However they are worded, all statements below give machine-learned estimates of the named method's results, not calculations or measurements. Some random noise has been added.

Density functional theory with ML-estimated HSE06 puts the interstitial detachment energy (cost of moving the added interstitial far from the cluster, all species neutral) for interstitial S added to a monovacancy with three In substituted in its first shell in Si at 4.5 eV.
In the ML-estimated HSE06 description of one Co atom in an interstitial position and a single Pt interstitial side by side in SiGe, ordered as zinc blende (the real alloy is random), the defect binding energy (pair and separate parts all uncharged, positive means bound) is about 1.1 eV.
The ML-estimated HSE06 functional places the binding energy (drop in energy from two distant neutral defects to one neutral pair) for substitutional Ta next to the Pd_Si substitutional defect in Si at 1.9 eV.
Result for an interstitial vanadium atom attached to a complex of one vacancy and two Be on adjoining lattice sites in germanium (remark: all defects neutral), ML-estimated HSE06 level, incremental interstitial binding energy: 2.4 eV.
The ML-estimated HSE06 number for the neutral-pair binding energy (positive when the pair is more stable than its separate neutral parts) of a pair of adjacent defects in germanium comprising the Ag_i defect and an extra Nb atom between lattice sites is 0.88 eV.
When the complex formed when Cr at an interstitial site joins a complex of one vacancy and one Mg on adjoining lattice sites in germanium (remark: all defects neutral) is treated with ML-estimated HSE06, the binding energy of the added interstitial is 2.33 eV.
For the complex formed when the Ru interstitial joins a vacant site bordered by three Bi in substitutional positions in Ge (Fd-3m) (remark: all defects neutral), the binding energy of the added interstitial at the ML-estimated HSE06 level of theory is 1.22 eV.
The ML-estimated HSE06 number for the association energy (energy released on pairing, with all species neutral) of the first-neighbour pair formed by Bi on the Ge sublattice and the Sc-on-Ge substitution in SiGe (F-43m) is 0.7 eV.
Result for the first-neighbour pair formed by a single P atom replacing Ge and a single Zr interstitial in SiGe, ordered as zinc blende (the real alloy is random) (remark: all defects neutral), ML-estimated HSE06 level, defect-pair binding energy: 0.87 eV.
The short answer is that the ML-estimated HSE06 interstitial trapping energy (energy before capture minus energy after, neutral charge states throughout) for a dopant-vacancy complex of composition Se2V in germanium with the F interstitial attached is 1.9 eV.
Note that the ML-estimated HSE06 overall binding energy for the dopant-decorated vacancy Ga3BeV in silicon (remark: all defects neutral) is 5.2 eV.
Using ML-estimated HSE06, we find that the interstitial trapping energy for one Ta atom in an interstitial position attached to a single C4V defect in Ge (remark: all defects neutral) is 6.0 eV.
Turning to Br substituting for Ge as a nearest neighbour of an interstitial W atom in Ge (Fd-3m), the ML-estimated HSE06 neutral complex binding energy amounts to 2.49 eV.
If ML-estimated HSE06 is used for an interstitial Zr atom adjacent to the Fe_i defect in SiGe, ordered as zinc blende (the real alloy is random), the resulting binding energy (energy released when two neutral defects form a neutral pair) is 1.5 eV.
ML-estimated HSE06 predicts the overall binding energy for a vacancy whose nearest neighbours include one S and one Mg in Si (Fd-3m) (remark: all defects neutral) to be about 5.2 eV.
Within the ML-estimated HSE06 approximation, the binding energy (separated minus paired, all defects neutral) for the Ru_Ge substitutional defect with the Br-on-Ge substitution as its nearest neighbour in SiGe, ordered as zinc blende (the real alloy is random) takes the value 1.6 eV.
